monoclinic Ag1 Ce4 Na7 S24 Sr12 (space group Cm) was studied in ML-r2SCAN+rVV10 (remark: without LO-TO splitting), where its highest Γ-point phonon frequency equals 295 cm⁻¹.